Mg0.85Ni3.15 has a room-temperature ML-estimated elastic constant C44 of 81 GPa.

Re3Sb7 has a room-temperature ML-estimated elastic constant C44 of 52 GPa.